Surrogate-model predictions

Compound & Method & Remark & Work of separation [J/m²] \\
\hline
titanium disilicide (001) [Fddd]/fcc rhodium(111) junction & estimated r2SCAN+rVV10 & - & 5.53 \\
cubic lanthanum monosulfide (100)/rock-salt magnesium oxide (100) junction & estimated r2SCAN+rVV10 & this method failed a lab check: work of separation & 0.48 \\
orthorhombic bismuth metasilicate (100)/hexagonal silver cobalt oxide (10-10) junction & estimated r2SCAN+rVV10 & - & 1.03 \\
MoSi2-type TaNi2(112)/cubic gallium nitride (110) junction & estimated r2SCAN+rVV10 & this method failed a lab check: work of separation & 3.69 \\
Pm-3m ErMg(110) on P6222 NbGe2(10-11) & estimated r2SCAN+rVV10 & - & 2.77 \\
rutile ruthenium dioxide (110)/tetragonal InGaP2(001) [zincblende (100)] junction & estimated r2SCAN+rVV10 & this method failed a lab check: work of separation & 1.41 \\
trigonal thulium oxysulfide (01-11)/monoclinic niobium pentoxide (100) junction & estimated r2SCAN+rVV10 & - & 1.11 \\
Pm-3m BaSnO3(110) on I4/mcm SrS2(001) & estimated r2SCAN+rVV10 & - & 1.45 \\
cubic Laves phase YNi2(111)/hexagonal Nb5N6(0001) junction & estimated r2SCAN+rVV10 & - & 4.47 \\
tetragonal calcium hydride iodide (001)/orthorhombic dicalcium germanide (001) junction & estimated r2SCAN+rVV10 & - & 0.33 \\
rhombohedral RbLuSe2(10-14)/cubic lithium antimonide (111) junction & estimated r2SCAN+rVV10 & - & 0.59 \\
Im-3m Na(100) on Cmcm ZrSi2(010) & estimated r2SCAN+rVV10 & - & 1.31 \\
B2 TiRe(111)/cubic zirconium nitride (100) junction & estimated r2SCAN+rVV10 & - & 3.38 \\
P4/mmm Sr2Nb5O9(001) on Cmce LaOS(201) & estimated r2SCAN+rVV10 & this method failed a lab check: work of separation & 1.24 \\
cubic TaIr3(100)/cubic tantalum carbide (100) junction & estimated r2SCAN+rVV10 & - & 3.85 \\
cubic Pd3Sn(100)/tetragonal SmSF(001) junction & estimated r2SCAN+rVV10 & this method failed a lab check: work of separation & 1.82 \\